Task: estimate the ML-r2SCAN with HSE06's shift result for Zn0.23La0.19Te0.58 glass (remark: a learned potential made the glass; this method failed a lab check).
Answer: estimated Tauc gap 1.58 eV

Q: What does ML-HSE06 give for the ScSbTe3 (10-3) surface [#11] (from the bulk band edges)?
A: The ionization energy is 5.07 eV.

Task: estimate the ML-r2SCAN+rVV10 result for the (20-1) surface of Sn3Se7 [C2/m].
Answer: ionization energy 5.72 eV

Q: What does ML-r2SCAN+rVV10 give for bilayer CrAg2Se4 (remark: this method failed a lab check)?
A: The ideal work of separation is 0.347 J m⁻².

Q: What does ML-HSE06 give for Sr2LaFe3O8 [#26]?
A: The estimated bandgap is 3.17 eV.

Task: estimate the ML-r2SCAN result for Sc3Nb15Ni3C16 [#44].
Answer: formation enthalpy -0.62 eV/atom

Task: estimate the ML-r2SCAN+rVV10 result for amorphous Ge22As30Se24Te24 (remark: a learned potential made the glass).
Answer: modulus of elasticity 21.3 GPa

Task: estimate the ML-r2SCAN+rVV10 result for ordered Cs0.5Na1.5BeGeSe4 [#2].
Answer: K_0 24.5 GPa

Q: What does ML-r2SCAN+U give for Tl2NaCrF6 [#225]?
A: The estimated bandgap is 3.67 eV.

Q: What does ML-r2SCAN give for the VPd3Pt3 (12-32) surface [#176]?
A: The workfunction is 5.03 eV.

Q: What does ML-r2SCAN+rVV10 with HSE06 band edges give for IrTe2/1L-α-In2Se3 (octahedral In down) (remark: this method failed a lab check)?
A: The n-type SBH is -0.16 eV.

Task: estimate the ML-r2SCAN result for V6Ga2C [#71].
Answer: estimated bandgap 0.00 eV